| Crystal | Space group | Case | Functional | Formation energy [eV] |
|---|---|---|---|---|
| Ag2HgSiSe3S | Cm, #8 | neutral S vacancy, S-rich conditions | ML-r2SCAN | 1.8 |
| Tb5Rh19As12 | P-62m | neutral Rh vacancy, Rh-rich | ML-r2SCAN | 0.3 |
| B2Se | Pm-3n, #223 | neutral Se vacancy, Se-rich conditions | ML-r²SCAN+rVV10 | 4.1 |
| Zn3Cr2O9 | P2_1/m, #11 | neutral Zn vacancy, Zn-rich conditions | ML-r2SCAN | 5.8 |
| C6H8K2O8 | P21/c | neutral O vacancy, O-rich | ML-r²SCAN+rVV10 | 3.0 |
| Mg15Sb | P-6m2, #187 | neutral Mg vacancy, Mg-rich conditions | ML-r2SCAN | 0.3 |
| Rb2AgLuF6 | I4/m, #87 | neutral Lu vacancy, Lu-rich conditions | ML-r2SCAN | 12.8 |
| HfGe3O8 | P-3m1, #164 | neutral O vacancy, O-rich conditions | ML-r2SCAN | 4.6 |